1. BaSeF6 (No. 166), vacant F site: ML-hybrid DFT (HSE06) (remark: further charges may be stable) (0/−) CTL above the VBM 3.45 eV
2. silicon(IV) oxide (No. 154), O interstitial: ML-DFT (r2SCAN) (remark: further charges may be stable) (0/−) CTL above the VBM 3.85 eV
3. NaPbB5O9 (No. 14), Tl incorporated on the Pb sublattice: ML-hybrid DFT (HSE06) (remark: further charges may be stable) (0/−) CTL above the VBM 1.86 eV
4. IrSiS (No. 14), C incorporated on the S sublattice: ML-r2SCAN with HSE06 band edges (remark: further charges may be stable) (0/−) CTL above the VBM 0.50 eV
5. CsPd2Se3 (R-3m), interstitial H: ML-DD-RSH-CAM (remark: further charges may be stable) (0/−) CTL above the VBM 1.40 eV
6. strontium magnesium tetrafluoride (No. 36), S incorporated on the F sublattice: ML-r2SCAN with HSE06 band edges (remark: further charges may be stable) (0/−) CTL above the VBM 4.53 eV
7. zinc gallium telluride (No. 82), Li incorporated on the Zn sublattice: ML-r2SCAN+rVV10 with HSE06 band edges (remark: further charges may be stable) (0/−) CTL above the VBM 0.04 eV
8. Cu2HgSiTe2S2 (No. 5), Al incorporated on the Si sublattice: ML-r2SCAN with HSE06 band edges (remark: further charges may be stable) (0/−) CTL above the VBM 0.03 eV
9. Al2TeP (No. 2), P-on-Al antisite: ML-DD-RSH-CAM (remark: further charges may be stable) (0/−) CTL above the VBM 1.58 eV
10. SrCa(CO3)2 (Pmc21), Li on Sr's site: ML-DD-RSH-CAM (remark: further charges may be stable) (0/−) CTL above the VBM 2.60 eV
11. boron nitride (No. 194), Si incorporated on the B sublattice: ML-hybrid DFT (HSE06) (remark: further charges may be stable) (0/−) CTL above the VBM 3.60 eV
12. Ag2Ga2TeSe3 (No. 5), Mg incorporated on the Ga sublattice: ML-r2SCAN+rVV10 with HSE06 band edges (remark: further charges may be stable) (0/−) CTL above the VBM 0.02 eV
13. gold sesquioxide (No. 43), N incorporated on the O sublattice: ML-DD-RSH-CAM (remark: further charges may be stable) (0/−) CTL above the VBM 2.40 eV
14. Na2BiAsTe4 (No. 10), Bi-on-As antisite: ML-r2SCAN+rVV10 with HSE06 band edges (remark: further charges may be stable) (0/−) CTL above the VBM 1.14 eV
15. Na2Te3 (Cmc21), Na vacancy: ML-r2SCAN+rVV10 with HSE06 band edges (remark: further charges may be stable) (0/−) CTL above the VBM 0.21 eV
16. K2Ni3S4 (No. 194), vacant Ni site: ML-r2SCAN+rVV10 with HSE06 band edges (remark: further charges may be stable) (0/−) CTL above the VBM 1.21 eV